Machine-learning estimates, not calculations

ML-predicted HSE06 predicts that the Nb_Hf-Re_Hf complex in ferroelectric orthorhombic HfO2 has a binding energy (positive if they attract) (Nb_Hf(-3) + Re_Hf(-5) → Nb_Hf–Re_Hf(-8)) of -1.05 eV.
surrogate r2SCAN gives substitutional Cd on the Si sublattice diffusing with a Si vacancy in the 0 charge state in SiC (4H) a diffusion barrier of 4.47 eV.